| Crystal | Case | Functional | Phonon thermal conductivity [W m⁻¹ K⁻¹] |
|---|---|---|---|
| strontium vanadate chlorapatite (Sr5V3O12Cl) | evaluated at temperature T = 300 K | ML-r²SCAN | 1.05 |